Estimates for ideal, clean interfaces

PdGe (011) [Pnma] on an AuSn (10-10) [P63/mmc] substrate by ML-r2SCAN+rVV10 -> work of separation per unit area 1.76 J m⁻²
CoAl(110) on AlF3(10−10) (rhombohedral trifluoride structure) by ML-r2SCAN+rVV10 (remark: this method failed a lab check: a work of adhesion's change between two substrates) -> interface separation energy 0.26 J m⁻²
Tc (10-10) [P63/mmc] on a CaAg (010) [Cmcm] substrate by ML-r2SCAN+rVV10 -> work of separation per unit area 2.32 J m⁻²
C (0001) [P63/mmc] on a CsAu (110) [Pm-3m] substrate by ML-r2SCAN+rVV10 (remark: this method failed a lab check: work of separation) -> work of separation per unit area 0.35 J m⁻²
Fe (110) [Im-3m] on an InTaO4 (110) [P2/c] substrate by ML-r2SCAN+rVV10 (remark: this method failed a lab check: work of separation) -> work of separation per unit area 1.84 J m⁻²
P213 PtAl(110) on I222 Ag2BaSnS4(001) by ML-r2SCAN+rVV10 (remark: this method failed a lab check: work of separation) -> work of separation per unit area 1.2 J m⁻²
R-3m MoB2(10-11) on Pnma Rb2ZnCl4(011) by ML-r2SCAN+rVV10 (remark: this method failed a lab check: work of separation) -> work of separation per unit area 0.73 J m⁻²
WC (10-10) [P-6m2] on a LiRhO2 (10-14) [R-3m] substrate by ML-r2SCAN+rVV10 (remark: this method failed a lab check: work of separation) -> work of separation per unit area 2.91 J m⁻²